Estimates for ideal, clean interfaces

Formula & Functional & Work of separation W$_{sep}$ [J m-2] \\
\hline
cubic BaSnO$_{3}$(100)/tetragonal Ba$_{2}$CaWO$_{6}$(110) & estimated r2SCAN+rVV10 & 3.08 \\